* CsCd$_4$In$_3$HgTe$_9$ (No. 124): ML-r²SCAN mean electron mass 0.28 electron masses
* Sr5Si2B2N8 (Pnna): ML-r²SCAN (remark: without LO-TO splitting) top optical phonon 1542 cm⁻¹
* ZnGa$_2$Se$_4$(100) [I-4]/ScAl$_3$C$_3$(0001) [P6$_3$/mmc] stack: ML-r2SCAN+rVV10 with HSE06 band edges valence offset (film less substrate) -1.70 eV
* HfReB$_2$ (No. 62), (110) facet: ML-r²SCAN work function 4.34 eV
* NaLuS$_2$(10-11) [R-3m] with a ZrB$_{12}$(110) [Fm-3m] overlayer: ML-r2SCAN+rVV10 (remark: this method failed a lab check) work of separation 1.15 J/m²
* Au with Pd in solid solution (700 K): ML-r²SCAN free energy of segregation to grain boundaries -0.06 eV
* Ca2Ge (Pnma), Zn on Ca's site: ML-HSE06 (remark: further charges may be stable) transition level above valence band (0/-1) 0.59 eV
* Ba$_2$SrMoO$_6$ (No. 12), evaluated at temperature T = 300 K: ML-r²SCAN isotopically pure lattice thermal conductivity 1.10 W/(m K)
* AsI7 (P-421m): ML-r²SCAN electronic permittivity by r2SCAN 6.35
* AgZn$_4$Pb$_2$YO$_8$ (No. 47), (124) facet: ML-r²SCAN surface energy 0.67 J/m²
* NbIn$_8$Si$_3$Ge (No. 107), (001) facet: ML-r²SCAN surface energy 0.52 J/m²
* Cu$_2$HfTeS$_2$ (No. 12): ML-r²SCAN hole mass 0.50 m_e
* Sr$_2$F$_5$ (No. 15): ML-r2SCAN and HSE06 static permittivity 10.2
* KAuO$_2$(010) [Pmmm]/VFeSb(110) [F-43m] stack: ML-r2SCAN+rVV10 with HSE06 band edges valence offset (film less substrate) -0.59 eV
* Fe-In glass (15 at.% In, balance Fe): ML-r2SCAN+rVV10 (remark: a learned potential made the glass) formation energy 0.16 eV/atom
* NbRh on 3C-SiC(110): ML-r2SCAN with HSE06 band edges (remark: this method failed a lab check) electron barrier 0.63 eV
* Al$_{0.8}$Hf$_{0.2}$O$_{1.37}$N$_{0.15}$/GaN: ML-r2SCAN with hybrid band edges (remark: a learned potential made the glass; this method failed a lab check) electron barrier 2.25 eV
* amorphous Si95Sc5 oxynitride with 30% N: ML-r²SCAN (remark: a learned potential made the glass) formation energy -2.28 eV/atom
* LiSnP (No. 160), (0001) facet: ML-r2SCAN+rVV10 ionization potential 3.36 eV
* spinel-structured ZnGa$_2$O$_4$(001)–Cr(110) interface: ML-r2SCAN+rVV10 with HSE06 band edges electron barrier 0.48 eV
* BaMg$_2$Bi$_2$(0001) [P-3m1]/Ga$_2$AsP(100) [P-4m2] [zincblende (110)] stack: ML-r2SCAN+rVV10 with HSE06 band edges valence offset (film less substrate) 0.65 eV
* Fm-3m ScS(100) on Fm-3m Ir(100), fit 2: ML-r2SCAN+rVV10 (remark: this method failed a lab check) work of separation 3.51 J/m²
* α-In$_2$Se$_3$ monolayer (tetrahedral In down) contacted by RuO$_2$(110): ML-r2SCAN+rVV10 with HSE06 band edges (remark: this method failed a lab check) electron barrier 0.96 eV
* Th13Al2SnTe12O19 (P-3m1): ML-r2SCAN+rVV10 hole mass 0.96 m_e
* ordered Ta$_3$AlIn$_{0.5}$Ga$_{1.5}$N$_8$ (No. 206), evaluated at temperature T = 300 K: ML-r²SCAN isotopically pure lattice thermal conductivity 5.9 W/(m K)
* Ba3Pd4Li2 (C2/m): ML-r²SCAN shear modulus 14.8 GPa
* NaGa$_2$V$_3$O$_8$ (No. 166): ML-HSE06 energy of formation -2.38 eV per atom
* amorphous S-Ge-As-Se (17 at.% Ge, 14 at.% As and 11 at.% Se, balance S): ML-r2SCAN+D3 (remark: a learned potential made the glass) formation energy -0.15 eV/atom
* amorphous S78La22 oxynitride with 23% N: an ML model of a learned potential density 3.78 g/cm³
* NiPt$_3$Si (No. 51): ML-r²SCAN plasma frequency 4.13 eV
* Ca2ZrTiSi2O10 (P-1), La on Ca's site: ML-HSE06 (remark: further charges may be stable) transition level above valence band (+1/0) 3.96 eV
* amorphous Zn56Al24Sn12W8 oxide: ML-r2SCAN+rVV10 (remark: a learned potential made the glass) Young's modulus 104 GPa